Crystal, Space group, Theory, Remark, Result
In0.9375Al0.0625As0.25P0.75/In0.4375Ga0.5625As0.8125P0.1875 grown on InP(001), -, ML-HSE06 + SOC, this method failed a lab check, ΔEv (first layer relative to the second layer) -0.31 eV
AgHgSeF, Pmma, ML-DFT (r2SCAN), -, effective hole mass 1.00 mₑ
NbVGa, P63/mmc, ML-DFT (PBEsol), -, shear modulus G 90 GPa
amorphous Al1O1.29N0.14 on Ge, -, ML-r2SCAN with hybrid band edges, a learned potential made the glass; this method failed a lab check, conduction band discontinuity (barrier for electrons) 2.56 eV
Zr2Co2Zn(211) slab, P4/mbm, ML-DFT (PBEsol), -, work function Φ 3.94 eV
β-Ga2O3(100) covered by Ti3SiC2, -, ML-r2SCAN with HSE06 band edges, this method failed a lab check, n-SBH -0.01 eV
interface between crystalline AuMo and HfSiO4, -, ML-DFT (r2SCAN), a learned potential made the glass, unrelaxed work of separation 1.11 J/m2
Ba3FeSb2O9, P63/mmc, ML-r2SCAN+U, without LO-TO splitting, highest-frequency Γ mode without LO–TO splitting 740 cm-1
NbIr(110) on AlGaN2(100) [wurtzite (11-20)], -, ML-r2SCAN+rVV10 with HSE06 band edges, this method failed a lab check, n-SBH 1.87 eV
SbSiAs4Te3, P-3, ML-DD-r2SCANH with spin-orbit coupling, -, predicted energy gap 0.97 eV
KNaScInO4, R3m, ML-DFT (r2SCAN), -, electron effective mass m* 0.46 mₑ
C13H9NOS, P21, ML-r2SCAN+rVV10, -, effective hole mass 7.1 mₑ
MgSc2S4, Fd-3m, "ML-HSE06, on the structure from r2SCAN+rVV10", -, ion-clamped dielectric constant from the HSE06 hybrid functional 5.42
"HfZrAlOxNy glass (Hf:Zr:Al = 44:35:21, O:N = 72:28)", -, ML-r2SCAN+rVV10, a learned potential made the glass, energy of formation -3.01 eV/atom
Ge0.23Sb0.32Te0.38Se0.07 glass, -, ML-DFT (r2SCAN), a learned potential made the glass, static relative permittivity 38.9
"SiSrTiOxNy glass (Si:Sr:Ti = 75:14:11, O:N = 80:20)", -, ML-DFT (r2SCAN), a learned potential made the glass, predicted band gap including tail states 2.40 eV